Rough figures, taken from calculations and perturbed at random

alpha-aluminum(III) oxide (R-3c, No. 167), Zr(Al)-Ga(Al) complex | approximate hybrid DFT (HSE06) | association energy (isolated defects minus complex) for neutral defects: 0.01 eV
wurtzite AlN (P63mc), Hf on Al's site next to interstitial N | approximate hybrid DFT (HSE06) | association energy (isolated defects minus complex) for E_F at midgap: 1.96 eV
rutile (titanium(IV) oxide), H(i)-H(i) complex | approximate hybrid DFT (HSE06) (remark: sensitive to the host's soft mode) | association energy (isolated defects minus complex) for (H(i)-H(i))⁰ formed from H(i)⁰ + H(i)⁰: 0.13 eV
quartz (silicon(IV) oxide) (P3_221, No. 154), Mg(Si)-B(Si) complex | approximate hybrid DFT (HSE06) (remark: the host may rearrange around Mg_Si(0)) | association energy (isolated defects minus complex) for (B(Si)-Mg(Si))⁰ formed from B(Si)⁰ + Mg(Si)⁰: 3.01 eV
2H-tungsten(IV) selenide, O(Se)-O(Se) complex | approximate hybrid DFT (HSE06) | association energy (isolated defects minus complex) for neutral defects: 0.87 eV
zinc telluride, P(Te)-Al(Zn) complex | approximate hybrid DFT (HSE06) | association energy (isolated defects minus complex) for E_F at the CBM: 0.7 eV
wurtzite GaN (P63mc), Mn on Ga's site next to a vacancy of Ga | approximate hybrid DFT (HSE06) | association energy (isolated defects minus complex) for (Mn(Ga)-V(Ga))⁻² formed from Mn(Ga)⁻¹ + V(Ga)⁻¹: 0.62 eV
monoclinic hafnium(IV) oxide (P2_1/c, No. 14), N(i)-Si(Hf) complex | approximate hybrid DFT (HSE06) (remark: N_i can rearrange into a lower defect) | association energy (isolated defects minus complex) for (Si(Hf)-N(i))⁺¹ formed from Si(Hf)⁰ + N(i)⁺¹: 1.48 eV
diamond-cubic Ge (Fd-3m), In on Ge's site next to Si on Ge's site | approximate hybrid DFT (HSE06) | association energy (isolated defects minus complex) for E_F at the CBM: -0.21 eV
CuAu-I ordered InGaAs2 (P-4m2), Si on Ga's site next to Si on In's site, an ordered alloy | approximate hybrid DFT (HSE06) (remark: Si_Ga–Si_In(+2) can rearrange into a lower defect) | association energy (isolated defects minus complex) for (Si(Ga)-Si(In))⁺² formed from Si(Ga)⁺¹ + Si(In)⁺¹: -0.46 eV
β-Si3N4 (P63/m), O on N's site next to a vacancy of Si | approximate hybrid DFT (HSE06) (remark: the host may rearrange around O_N–v_Si(0); O_N–v_Si can rearrange into a lower defect; v_Si can rearrange into a lower defect) | association energy (isolated defects minus complex) for (O(N)-V(Si))⁰ formed from O(N)⁺¹ + V(Si)⁻¹: 2.78 eV
bixbyite In2O3 (Ia-3), Sn on In's site next to a vacancy of O | approximate hybrid DFT (HSE06) | association energy (isolated defects minus complex) for neutral defects: -0.17 eV